* monoclinic AlCu2GaS2Se2 [C2, No. 5], hydrogen at an interstitial site: ML-r2SCAN with HSE06 band edges (remark: further charges may be stable) transition level ε(0/1−) measured from the VBM 1.21 eV